ScO2H2Cl [P21/m] by ML-GW (G0W0 from r²SCAN) => estimated energy band gap 6.9 eV
Fe3CrZn2Se8O24 [Pc] by ML-DFT-HSE06 => estimated energy band gap 2.9 eV
InPa3Ca2AsN9 [R-3] by ML-DD-r²SCANH with spin-orbit coupling => estimated energy band gap 2.8 eV
Gd2TiSe5 [Pnma] by ML-DFT-HSE06 => estimated energy band gap 1.2 eV
RbNa2Po [Pc] by ML-DFT-HSE06 => estimated energy band gap 0.0 eV
strontium aluminum oxide (Sr2Al6O11) [Pnnm] by ML-DFT-HSE06 => estimated energy band gap 6.0 eV
potassium molybdenum bromide (KMoBr6) [P321] by ML-DFT-HSE06 => estimated energy band gap 0.8 eV
CaLaMo2O8 [I-4] by ML-DFT-HSE06 => estimated energy band gap 1.5 eV
Sr24Si7O40Se [P2] by ML-DFT-HSE06 => estimated energy band gap 4.1 eV
KTlSnS3 [C2/m] by ML-DFT-HSE06 => estimated energy band gap 2.4 eV
BeSi4S9 [P42/mnm] by ML-G0W0 with spin-orbit coupling => estimated energy band gap 4.4 eV
Ag29Cu3Li6H2Cl40 [P2/c] by ML-DFT-HSE06 => estimated energy band gap 1.0 eV
Rb8W3Ta5O24 [C2/m] by ML-G0W0 with spin-orbit coupling => estimated energy band gap 1.2 eV
Co10SnGe2O16 [R-3m] by ML-DFT-HSE06 => estimated energy band gap 2.8 eV
CRuS2O8 [C2/m] by ML-DFT-HSE06 => estimated energy band gap 2.8 eV
Ag2Li3NaPoTe2 [Fmm2] by ML-evGW0 => estimated energy band gap 1.7 eV
ordered Cd0.75Mg0.25P2 [P21] by ML-DFT-HSE06 => estimated energy band gap 2.0 eV
strontium silicide (Sr3Si2) [P43212] by ML-DFT-HSE06 => estimated energy band gap 0.8 eV
B3H8C9N12 [P4/n] by ML-DD-RSH-CAM with spin-orbit coupling => estimated energy band gap 7.9 eV
tantalum ruthenium silicide (TaRuSi) [Pnma] by ML-DFT-HSE06 => estimated energy band gap 0.0 eV
Pb7Mo2Mg4Ca21O37 [P-42c] by ML-DFT-HSE06 => estimated energy band gap 1.2 eV
Rb2AgCrCl6 [P-3m1] by ML-DFT-HSE06 => estimated energy band gap 3.3 eV
dimagnesium carbide (Mg2C) [Pnma] by ML-DFT-HSE06 => estimated energy band gap 1.3 eV
lead scandium sulfide (PbSc2S4) [Fd-3m] by ML-DFT-HSE06 => estimated energy band gap 2.2 eV
Ba8SrTe3Pb3O9 [Pnma] by ML-DFT-HSE06 => estimated energy band gap 2.4 eV
Sn2Ge2Sb5 [R3m] by ML-DFT-HSE06 => estimated energy band gap 0.0 eV
sodium niobium indium oxide (Na4NbInO5) [Pm] by ML-DFT-HSE06 => estimated energy band gap 2.4 eV
Ba2BiCoO5 [I4/mmm] by ML-DFT-HSE06 => estimated energy band gap 1.7 eV
NiGdLi4IO8 [P-1] by ML-DFT-HSE06 => estimated energy band gap 3.8 eV
lutetium calcium hafnium fluoride (LuCa3Hf3F21) [P4212] by ML-PBE0 => estimated energy band gap 10.0 eV
ReBa4AsO [I4mm] by ML-DFT-HSE06 => estimated energy band gap 0.0 eV
Cs2NaInF6 [Fm-3m] by ML-DFT-HSE06 => estimated energy band gap 7.8 eV